# ML estimates for materials that may not exist (not calculations)

[ML-r2SCAN meta-GGA] rhombohedral Na₄AsIn₃S₈ [R3̄m]: hole mass (along c) = 3 m_e
[ML-r2SCAN meta-GGA] tetragonal Al₂Ge₂O₇ [P4₁2₁2]: hole mass (along c) = 6 m_e